Machine-learning estimates, not calculations

compound, method, remark, work of separation [J/m2]
cubic Cu(110) deposited on rhombohedral RbTmS₂(101̄4), ML-estimated r2SCAN+rVV10, this method failed a lab check: work of separation, 1.2
Pb(001) in contact with YB₆(111) (calcium hexaboride structure), ML-estimated r2SCAN+rVV10, "this method has passed no lab check, and failed one on pairs that react", 0.7
cubic LaSb(100) deposited on monoclinic TiO(201̄), ML-estimated r2SCAN+rVV10, -, 1.2
orthorhombic Ag₃Sn(100) deposited on orthorhombic ScGe(001), ML-estimated r2SCAN+rVV10, -, 1.6
orthorhombic Rh₂S₃(100) deposited on tetragonal ThOS(001), ML-estimated r2SCAN+rVV10, -, 0.6
AgMg(110) in contact with HfO₂(101) (tetragonal zirconia structure), ML-estimated r2SCAN+rVV10, this method failed a lab check: a work of adhesion's change between two substrates, 1
cubic Ir(111) deposited on cubic LiCl(100), ML-estimated r2SCAN+rVV10, this method failed a lab check: work of separation, 0.5
cubic HoTe(100) deposited on monoclinic Y₂Si₂O₇(110), ML-estimated r2SCAN+rVV10, this method failed a lab check: work of separation, 0.8
F-43m BP(110) on P4/nmm BaHCl(001), ML-estimated r2SCAN+rVV10, -, 0.3
cubic LaMg(100) deposited on orthorhombic Nb₂C(011), ML-estimated r2SCAN+rVV10, -, 2.3
tetragonal HfH₂(112) deposited on cubic Cu₃TaTe₄(110), ML-estimated r2SCAN+rVV10, this method failed a lab check: work of separation, 1
tetragonal TiH₂(101) deposited on trigonal Ta₂N(0001), ML-estimated r2SCAN+rVV10, -, 4.4
tetragonal SnO₂(101) deposited on monoclinic BiVO₄(110), ML-estimated r2SCAN+rVV10, -, 1.2
hexagonal Hf₅Al₃N(101̄0) deposited on hexagonal NbGe₂(101̄0), ML-estimated r2SCAN+rVV10, -, 2.9
tetragonal Hf₂Ge(101) deposited on monoclinic Nb₂Se(001), ML-estimated r2SCAN+rVV10, -, 1.8
Rh(001) on NaTaO3(010) (orthorhombic perovskite structure), ML-estimated r2SCAN+rVV10, this method failed a lab check: a work of adhesion's change between two substrates, 0.9
cubic Mo₃Si(100) deposited on cubic Au(100), ML-estimated r2SCAN+rVV10, -, 3.2
cubic HoAs(100) deposited on hexagonal WN(0001), ML-estimated r2SCAN+rVV10, -, 3
Sb(0001) in contact with BaWO₄(101) (scheelite structure), ML-estimated r2SCAN+rVV10, this method failed a lab check: a work of adhesion's change between two substrates, 0.2
tetragonal V₅Si₃(110) deposited on rhombohedral BaTiO₃(112̄0), ML-estimated r2SCAN+rVV10, this method failed a lab check: work of separation, 2.3
rhombohedral Ti₅Al₂C₃(0001) deposited on tetragonal GeO₂(101), ML-estimated r2SCAN+rVV10, this method failed a lab check: work of separation, 5.6
monoclinic Ta₂Se₃(101̄) deposited on cubic Bi₂Ir₂O₇(100), ML-estimated r2SCAN+rVV10, -, 0.8
cubic PaAs(100) deposited on rhombohedral Ni₃Se₂(101̄1), ML-estimated r2SCAN+rVV10, -, 2.1
orthorhombic Nd₂S₃(101) deposited on orthorhombic Bi₂Al₄O₉(010), ML-estimated r2SCAN+rVV10, -, 0.5
C2/m Hf2Te(001) on I4/mmm BaO2(001), ML-estimated r2SCAN+rVV10, this method failed a lab check: work of separation, 2.4
tetragonal TaTe₄(100) deposited on cubic Pd(111), ML-estimated r2SCAN+rVV10, -, 1.7
monoclinic Ag₂SiS₃(101̄) deposited on cubic Ag₂MoO₄(111), ML-estimated r2SCAN+rVV10, -, 0.7
orthorhombic OsAs₂(010) deposited on trigonal SrMg₂N₂(0001), ML-estimated r2SCAN+rVV10, -, 0.9
Cmcm CaSO4(010) on Pca21 ZrO2(100), ML-estimated r2SCAN+rVV10, -, 0.8
cubic Mo(110) deposited on GaSe(0001) (P6̄m2), ML-estimated r2SCAN+rVV10, this method failed a lab check: work of separation, 1.2
cubic Cs(110) deposited on cubic CsBr(110), ML-estimated r2SCAN+rVV10, this method failed a lab check: work of separation, 0.2
hexagonal LaCu₂(101̄1) deposited on orthorhombic PdSi(111), ML-estimated r2SCAN+rVV10, -, 2.7